# Values estimated by a neural network for known or invented materials (not first-principles results)

La1 Lu8 O32 Y7 in Cm, No. 8, temperature: 300 K | ML-r2SCAN meta-GGA | isotope-pure lattice thermal conductivity (LTC): 9.8 W/(m K)
amorphous SbSeS (atomic ratio Sb:Se:S = 25:70:5) | ML-r2SCAN meta-GGA (remark: a learned potential made the glass) | zero-frequency dielectric constant: 19.7